According to ML-r²SCAN, the (110) TiGeO4 surface (I41md) has an ionization energy of 8.09 eV.
According to ML-r2SCAN+U and HSE06, UNiPbO6 (P312) has a static dielectric constant of 16.8.
According to ML-r2SCAN+rVV10 with HSE06 band edges, the NiTe2/single-layer MoSSe (Se side down) junction (remark: this method failed a lab check) has an electron barrier of 0.96 eV.
According to ML-r2SCAN+rVV10, SnIn2CdAg2 (R3m) has an estimated band gap of 0.00 eV.